Estimated by a model fitted to DFT

Fd-3m ZrW2(110) on Pnma Pt3Ge2(100) / ML-r²SCAN+rVV10 / work of separation per unit area 5.07 J/m^2
film of Ni2Si(100) on Ta5B6(010) / ML-r²SCAN+rVV10 / work of separation per unit area 5.07 J/m^2
film of GaPO4(0001) on NdBO3(100) / ML-r²SCAN+rVV10 / work of separation per unit area 1.96 J/m^2
film of LuMg(100) on Ni3Si(110) / ML-r²SCAN+rVV10 / work of separation per unit area 4.33 J/m^2
film of GaP(110) on PbTe(100) / ML-r²SCAN+rVV10 / work of separation per unit area 0.4 J/m^2
P21/m ZrS3(001) on I41/amd ThSiO4(110) / ML-r²SCAN+rVV10 / work of separation per unit area 0.27 J/m^2
film of ThIr5(0001) on NbIr3(111) / ML-r²SCAN+rVV10 / work of separation per unit area 5.77 J/m^2
C2 Ni5Ge3(100) on P42/mnm FeF2(001) / ML-r²SCAN+rVV10 (remark: this method failed a lab check: work of separation) / work of separation per unit area 1.37 J/m^2
film of YPt2(110) on YF3(010) / ML-r²SCAN+rVV10 (remark: this method failed a lab check: work of separation) / work of separation per unit area 0.87 J/m^2
film of HgPo(100) on Cu2WS4(001) / ML-r²SCAN+rVV10 (remark: this method failed a lab check: work of separation) / work of separation per unit area 0.26 J/m^2
film of TiRe(110) on α-W(111) / ML-r²SCAN+rVV10 / work of separation per unit area 5.11 J/m^2
film of HfRu(110) on NdPt2(110) / ML-r²SCAN+rVV10 / work of separation per unit area 3.66 J/m^2
I4/mmm Pt2Si(100) on Fd-3m MgAl2O4(110) / ML-r²SCAN+rVV10 (remark: this method failed a lab check: work of separation) / work of separation per unit area 1.24 J/m^2
P63/mmc Lu(0001) on I4/mmm NbGa3(112) / ML-r²SCAN+rVV10 / work of separation per unit area 3.1 J/m^2
film of NbSe2(0001) on Y2BiO2(101) / ML-r²SCAN+rVV10 / work of separation per unit area 1.15 J/m^2
P4/mbm KAlF4(102) on Pca21 ZrO2(210) / ML-r²SCAN+rVV10 / work of separation per unit area 0.96 J/m^2
film of Ag(110) on Ti2N(210) / ML-r²SCAN+rVV10 / work of separation per unit area 2.47 J/m^2
film of hexagonal CdS(10-10) on NaBr(100) / ML-r²SCAN+rVV10 / work of separation per unit area 0.3 J/m^2
film of B13C2(01-15) on Tc(10-10) / ML-r²SCAN+rVV10 / work of separation per unit area 4.78 J/m^2
Fm-3m Co2FeAl(111) on Im-3m Fe(110) / ML-r²SCAN+rVV10 / work of separation per unit area 4.91 J/m^2
film of HoHg(100) on Nb(110) / ML-r²SCAN+rVV10 / work of separation per unit area 3.04 J/m^2
film of Nb3B2(100) on TbPO4(110) / ML-r²SCAN+rVV10 (remark: this method failed a lab check: work of separation) / work of separation per unit area 1.56 J/m^2
film of Nb2C(011) on Ag(111) / ML-r²SCAN+rVV10 / work of separation per unit area 2.14 J/m^2
Fm-3m GeTe(111) on Cmm2 V2MoO8(010) / ML-r²SCAN+rVV10 / work of separation per unit area 1.3 J/m^2